Output of a DFT surrogate for real and hypothetical materials.

Ge2SeS (Pmc21), Al on Ge's site by ML-r²SCAN+rVV10 with HSE06 band edges (remark: further charges may be stable) => ε(+/0) − Ev 0.69 eV
ScCo/Ge(111) interface by ML-r²SCAN with HSE06 band edges (remark: this method failed a lab check) => Ec − EF at the interface 0.31 eV
monolayer ZrNCl on Pd(100) by ML-r²SCAN+rVV10 => unrelaxed work of adhesion 0.57 J/m2
a-(SiO₂)₀.₇₂₃(Al₂O₃)₀.₁₃(TiO₂)₀.₁₄₇ by ML-r2SCAN (remark: a learned potential made the glass) => estimated band gap (tail states included) 3.20 eV
Cd(0001)/TiB(101) (FeB type) interface by ML-r²SCAN+rVV10 (remark: this method failed a lab check) => ideal work of separation (W_sep) 1.98 J/m2
Ra₆V₆Pd₃Se₈O₁₆ (P2₁), vanadium diffusing interstitially, ion charge: 2, path: the easiest by ML-r²SCAN on a learned potential's paths => Em 1.32 eV
Al2N (R-3m), (01-12) surface by ML-r²SCAN+D4 => workfunction 3.60 eV
NdLuFe2Te2O12 (I4/mmm) by ML-r²SCAN+U (remark: without LO-TO splitting) => top zone-centre optical mode 773 cm-1
CuAuSe (Pbcm), Se vacancy by ML-r²SCAN+rVV10 with HSE06 band edges (remark: further charges may be stable) => ε(+/0) − Ev 0.12 eV
CuMgV₂O₇ (P2/c) by ML-r²SCAN+U => shear modulus 40.8 GPa
In₀.₃₁₂₅Al₀.₅Ga₀.₁₈₇₅As/In₀.₄₃₇₅Al₀.₃₇₅Ga₀.₁₈₇₅As₀.₅P₀.₅ heterojunction, pseudomorphic on InAs₀.₁₂₅P₀.₈₇₅(110) by ML-HSE06 + spin-orbit coupling (remark: this method failed a lab check) => conduction band offset (In₀.₄₃₇₅Al₀.₃₇₅Ga₀.₁₈₇₅As₀.₅P₀.₅ relative to In₀.₃₁₂₅Al₀.₅Ga₀.₁₈₇₅As) 0.00 eV
ScWRu₂ (Fm-3m) by ML-r2SCAN => formation energy per atom -0.26 eV atom⁻¹
ZnSi₂Bi₂ (P-42m) by ML-r²SCAN+rVV10 => estimated Eg 0.00 eV
CaEuHf₂O₆ (Cmmm) by ML-r2SCAN => CBM effective mass 0.71 m_0
Ir(110)/1L HfS₂ junction by ML-r²SCAN+rVV10 => unrelaxed work of adhesion 2.07 J/m2
Fe₄₈Ni₂₄Ta₁₀B₁₈ amorphous alloy (at.%) by ML-r2SCAN (remark: a learned potential made the glass) => ΔE_form -0.01 eV atom⁻¹
LaScO3 (Ibca), La vacancy, in the growth that favours it most by ML-r²SCAN with HSE06 band edges (remark: further charges may be stable) => formation energy with the Fermi level at midgap 1.11 eV
Ba₃Ga₂ (R-3), Ba diffusing interstitially, path: the easiest by ML-r²SCAN on a learned potential's paths => Em 0.21 eV
SrCuScSe₂S (Cmcm), Br substituting for Se by ML-DD-RSH-CAM (remark: further charges may be stable) => ε(+/0) − Ev 1.91 eV
Sc₂O₃ (Ia-3), N substituting for O by ML-HSE06 (remark: further charges may be stable) => ε(+/0) − Ev 1.86 eV
monolayer HfSe2 on Al(111) by ML-r²SCAN+rVV10 => unrelaxed work of adhesion 0.49 J/m2
Al4Se3S (P63mc), at 300 K by ML-r²SCAN+rVV10 => κ_lat without phonon-isotope scattering 23.8 W m⁻¹ K⁻¹
Mg₄Se₃S (Pm-3m) by ML-r2SCAN => ε∞ (r2SCAN) 5.64
Sr2AlMoO6 (I4/mmm) by ML-r²SCAN+U and HSE06 => electronic dielectric constant 4.55
C₈H₄Br₆ (C2/c) by ML-HSE06 => estimated Eg 4.04 eV
Zn(0001)/1L SnS₂ junction by ML-r²SCAN+rVV10 => unrelaxed work of adhesion 0.52 J/m2
LuSiSe₃ (R-3), temperature: 300 by ML-r²SCAN+rVV10 => κL (avg., isotopically pure, 300 K, r2SCAN-BTE) 5.5 W m⁻¹ K⁻¹
CrTa₂Te₂S₄ (Pc) by ML-r²SCAN+rVV10 => B0 41.2 GPa
LiGaZrO₄ (P4₁22) by ML-HSE06 => estimated Eg 5.49 eV
SrSnₓTi₁₋ₓO₃ (x = 0.5)/KTaO₃ heterojunction, pseudomorphic on PbSnO₃(001) by an ML model of a dielectric-dependent hybrid + spin-orbit coupling (remark: this method failed a lab check) => valence band offset (SrSn₀.₅Ti₀.₅O₃ relative to KTaO₃) -0.26 eV
LaCoIr₂B (I-4) by ML-r2SCAN => estimated Eg 0.00 eV
Sr₃Gd₆Zn₆Ga₂O₂₁ (Pmn2₁), (010) surface by ML-r²SCAN+rVV10 => surface formation energy 1.31 J/m2